ML estimates for known or invented materials

With ML-r2SCAN+rVV10 with HSE06 band edges, we obtain for the interface between CoAl(110) and MgAl₂O₄(001) (spinel structure) an E_c − E_F at the interface of 3.35 eV.
Calculations on AuPtRuFeLa₂Se₄ [P4/nmm, no. 129] with ML-DFT (r2SCAN) yield a shear modulus μ of 31.4 GPa.
Calculations on MgAg(111) (Pm3̄m) deposited on AlF₃(101̄1) (R3̄c) with ML-r2SCAN+rVV10 with HSE06 band edges (remark: this method failed a lab check) yield an E_c − E_F at the interface of 2.47 eV.
With ML-r2SCAN+rVV10, we obtain for amorphous gallium zinc tin oxide (Zn/(Ga+Zn+Sn) = 0.29, Sn/(Ga+Zn+Sn) = 0.12) (remark: a learned potential made the glass) a Young's modulus of 111 GPa.
With ML-DFT (r2SCAN), we obtain for Ga₄AgIrSc₂ [Amm2, no. 38] an E_form of -0.63 eV atom⁻¹.
Calculations on interstitial O in MgSiO3 [C2/c] with ML-r2SCAN with HSE06 band edges (remark: further charges may be stable) yield a (+/0) level relative to the valence band maximum of 0.89 eV.
With ML-DFT (r2SCAN), we obtain for orthorhombic TiTb₂O₅(010) surface a surface energy γ of 1.20 J/m2.
Calculations on amorphous H25N37B27Si11 at 2.492 g/cm³ with ML-r2SCAN+rVV10 (remark: a learned potential made the glass) yield an energy of formation ΔE_f of -0.66 eV atom⁻¹.